Machine-learning estimates, not calculations

Calculations on Pm-3m Cu3Au(100) on Fm-3m TiN(100) with ML-r²SCAN+rVV10 yield an ideal work of separation of 1.98 J/m².

With ML-r²SCAN+rVV10, we obtain for the cubic YbIn (111)/cubic La (100) interface an ideal work of separation of 1.99 J/m².

Calculations on 6H SiC(0001)A on Fd-3m MgRh2O4(111) with ML-r²SCAN+rVV10 yield an ideal work of separation of 5.33 J/m².

Calculations on the cubic Ge (100)/monoclinic Gd3BiO3 (100) interface with ML-r²SCAN+rVV10 yield an ideal work of separation of 1.48 J/m².